## CrAgOF4 (space group P-1, no. 2), absolute temperature 300 K
ML-r2SCAN+U results
κ_lat without phonon-isotope scattering: 3.2 W m-1 K-1

## BeSiRuSeO10 (space group P-1, no. 2)
ML-r2SCAN+rVV10 results
r2SCAN-BTE orientationally averaged lattice thermal conductivity at 300 K in the isotopically pure limit: 7 W m-1 K-1

## Ca3P2 (space group I-42d)
ML-r2SCAN+rVV10 results
r2SCAN-BTE orientationally averaged lattice thermal conductivity at 300 K in the isotopically pure limit: 2.5 W m-1 K-1

## Ac2FeInO6 (space group C2/m), at 300 K
ML-r2SCAN+U results
κ_lat without phonon-isotope scattering: 3.0 W m-1 K-1

## ZnGa4BiSe5S2 (space group C2), at 300 K
ML-r2SCAN results
κ_lat without phonon-isotope scattering: 2.6 W m-1 K-1

## ThTl2Te3 (space group C2/m, no. 12)
ML-r2SCAN+rVV10 results
r2SCAN-BTE orientationally averaged lattice thermal conductivity at 300 K in the isotopically pure limit: 0.6 W m-1 K-1

## Sb2Te3 (space group Cm, no. 8), temperature: 300
ML-r2SCAN+rVV10 results
r2SCAN-BTE orientationally averaged lattice thermal conductivity at 300 K in the isotopically pure limit: 1.4 W m-1 K-1

## SrCaCdBi2 (space group Cmc21), temperature: 300
ML-r2SCAN results
r2SCAN-BTE orientationally averaged lattice thermal conductivity at 300 K in the isotopically pure limit: 1.0 W m-1 K-1

## CaCuP4O12 (space group P1), at 300 K
ML-r2SCAN+U results
κ_lat without phonon-isotope scattering: 1.3 W m-1 K-1

## VYO4 (space group P21/c, no. 14), absolute temperature 300 K
ML-r2SCAN results
κ_lat without phonon-isotope scattering: 2.5 W m-1 K-1

## LaAcTe3 (space group P63/mcm, no. 193), absolute temperature 300 K
ML-r2SCAN results
κ_lat without phonon-isotope scattering: 1.2 W m-1 K-1

## Au2NiF8 (space group P21/c, no. 14), absolute temperature 300 K
ML-r2SCAN results
κ_lat without phonon-isotope scattering: 1.8 W m-1 K-1

## Mn2Y8NaN13 (space group I4/m, no. 87), absolute temperature 300 K
ML-r2SCAN results
κ_lat without phonon-isotope scattering: 5 W m-1 K-1

## InAg2YO4 (space group P-3m1, no. 164), absolute temperature 300 K
ML-r2SCAN results
κ_lat without phonon-isotope scattering: 14 W m-1 K-1

## Ni3Na2O5 (space group P-1, no. 2), absolute temperature 300 K
ML-r2SCAN+U results
κ_lat without phonon-isotope scattering: 9 W m-1 K-1

## Nb2Ti7Zr7CaO34 (space group P21212, no. 18)
ML-r2SCAN results
r2SCAN-BTE orientationally averaged lattice thermal conductivity at 300 K in the isotopically pure limit: 2.1 W m-1 K-1

## MgTaVSb3Rh3 (space group P-1), at 300 K
ML-r2SCAN results
κ_lat without phonon-isotope scattering: 7 W m-1 K-1

## Mg2NiIr6S10O5 (space group C2), at 300 K
ML-r2SCAN+U results
κ_lat without phonon-isotope scattering: 8 W m-1 K-1

## MgNbRuGa (space group F-43m), temperature: 300
ML-r2SCAN results
r2SCAN-BTE orientationally averaged lattice thermal conductivity at 300 K in the isotopically pure limit: 11 W m-1 K-1

## HgMg4Te5 (space group P3m1)
ML-r2SCAN+rVV10 results
r2SCAN-BTE orientationally averaged lattice thermal conductivity at 300 K in the isotopically pure limit: 2.6 W m-1 K-1

## ReMgCN (space group P63mc, no. 186), absolute temperature 300 K
ML-r2SCAN+rVV10 results
κ_lat without phonon-isotope scattering: 76 W m-1 K-1

## NpCoCaO6 (space group Pm, no. 6), absolute temperature 300 K
ML-r2SCAN+U results
κ_lat without phonon-isotope scattering: 5 W m-1 K-1

## ZnSiP2 (space group I4132), temperature: 300
ML-r2SCAN results
r2SCAN-BTE orientationally averaged lattice thermal conductivity at 300 K in the isotopically pure limit: 23 W m-1 K-1

## Li2MgSnS4 (space group P4/mmm)
ML-r2SCAN results
r2SCAN-BTE orientationally averaged lattice thermal conductivity at 300 K in the isotopically pure limit: 4 W m-1 K-1